Machine-learning estimates, not calculations

Crystal & Functional & Remark & W$_{sep}$ [J/m^2] \\
\hline
PdCu$_{3}$(110) grown on NaAlF$_{4}$(010) & ML-r2SCAN+rVV10 & this method failed a lab check: work of separation & 0.5 \\
Pm-3m Ti3AlN(110) on P42/mnm V8N(110) & ML-r2SCAN+rVV10 & - & 5 \\